Machine-learning estimates, not calculations

[ML-estimated r2SCAN meta-GGA] InP, interstitial Ni diffusion, charge state +1: migration barrier = 0.46 eV